Surrogate-model predictions

monoclinic Ti$_{8}$Se$_{3}$ (20$\bar{1}$) on hexagonal LiPd (10$\bar{1}$0) by estimated r²SCAN+rVV10 → work of separation W$_{sep}$ 3.82 J/m2
cubic Fe (111) on orthorhombic Ba$_{2}$ZnSb$_{2}$ (110) by estimated r²SCAN+rVV10 (remark: this method failed a lab check: work of separation) → work of separation W$_{sep}$ 1.38 J/m2
C2/m CuAl(10-1) on Pnma Sr2Ge(001) by estimated r²SCAN+rVV10 (remark: this method failed a lab check: work of separation) → work of separation W$_{sep}$ 1.68 J/m2
tetragonal Sr$_{4}$As$_{2}$O (001) on tetragonal SmSF (001) by estimated r²SCAN+rVV10 → work of separation W$_{sep}$ 0.57 J/m2
rock-salt InTe (100) on fcc Th (100) by estimated r²SCAN+rVV10 → work of separation W$_{sep}$ 2.12 J/m2
orthorhombic Ta$_{5}$B$_{6}$ (010) on tetragonal MgF$_{2}$ (110) by estimated r²SCAN+rVV10 (remark: this method failed a lab check: work of separation) → work of separation W$_{sep}$ 0.89 J/m2
cubic NbO (100) on cubic LaPb$_{3}$ (100) by estimated r²SCAN+rVV10 → work of separation W$_{sep}$ 2.13 J/m2
trigonal PtSe$_{2}$ (0001) on tetragonal MoO$_{2}$ (101) by estimated r²SCAN+rVV10 → work of separation W$_{sep}$ 0.66 J/m2
fcc Al (111) on orthorhombic Cs$_{2}$Se$_{3}$ (110) by estimated r²SCAN+rVV10 (remark: this method failed a lab check: work of separation) → work of separation W$_{sep}$ 0.69 J/m2
bcc Mo (110) on rhombohedral AgInO$_{2}$ (01$\bar{1}$2) by estimated r²SCAN+rVV10 (remark: this method failed a lab check: work of separation) → work of separation W$_{sep}$ 2.37 J/m2
tetragonal PdHg (101) on ε-GaSe (0001) by estimated r²SCAN+rVV10 (remark: this method failed a lab check: work of separation) → work of separation W$_{sep}$ 0.45 J/m2
tetragonal TiAl (001) on monoclinic BiVO$_{4}$ (010) by estimated r²SCAN+rVV10 (remark: this method failed a lab check: work of separation) → work of separation W$_{sep}$ 3.43 J/m2
cubic BeSe (110) on trigonal GeO$_{2}$ (10$\bar{1}$0) by estimated r²SCAN+rVV10 → work of separation W$_{sep}$ 2 J/m2
MAX-phase Zr$_{2}$InN (0001) on tetragonal V$_{3}$B$_{2}$ (201) by estimated r²SCAN+rVV10 → work of separation W$_{sep}$ 4.4 J/m2
P-6m2 NbN(10-10) on P42/mnm MgF2(101) by estimated r²SCAN+rVV10 (remark: this method failed a lab check: work of separation) → work of separation W$_{sep}$ 0.91 J/m2
tetragonal AgYTe$_{2}$ (100) on cubic BeS (110) by estimated r²SCAN+rVV10 → work of separation W$_{sep}$ 0.54 J/m2
P63/mmc TiSe(10-10) on C2/m Ga4GeO8(001) by estimated r²SCAN+rVV10 (remark: this method failed a lab check: work of separation) → work of separation W$_{sep}$ 1.18 J/m2
fcc Au (100) on rhombohedral As (0001) by estimated r²SCAN+rVV10 → work of separation W$_{sep}$ 1.2 J/m2
rhombohedral SrSn$_{2}$As$_{2}$ (0001) on zinc-blende ZnTe (110) by estimated r²SCAN+rVV10 (remark: this method failed a lab check: work of separation) → work of separation W$_{sep}$ 0.26 J/m2
P-6m2 ZrTe(11-20) on P41212 Ti5Si4(100) by estimated r²SCAN+rVV10 → work of separation W$_{sep}$ 2.28 J/m2
ZrSi2-type HfGe$_{2}$ (010) on cubic Cu$_{3}$TaSe$_{4}$ (100) by estimated r²SCAN+rVV10 (remark: this method failed a lab check: work of separation) → work of separation W$_{sep}$ 0.86 J/m2
orthorhombic Sc$_{2}$Se$_{3}$ (001) on orthorhombic Na$_{2}$PtO$_{2}$ (011) by estimated r²SCAN+rVV10 → work of separation W$_{sep}$ 0.84 J/m2
cubic Ir (111) on trigonal AlPO$_{4}$ (10$\bar{1}$0) by estimated r²SCAN+rVV10 (remark: this method failed a lab check: work of separation) → work of separation W$_{sep}$ 0.98 J/m2
Pd (001)/NaCl (110) by estimated r²SCAN+rVV10 (remark: this method failed a lab check: a work of adhesion's change between two substrates) → work of separation W$_{sep}$ 0.74 J/m2